Surrogate-model predictions

Within ML-r2SCAN+rVV10, I4/mmm TiAl3(001) on Fm-3m TaN(100) is found to have an interface separation energy of 2.8 J m⁻².